## cubic Si(111) with a tetragonal Nb5Te4(110) overlayer
ML-r2SCAN+rVV10 results
remark: this method failed a lab check
work of separation per unit area: 1.34 J/m²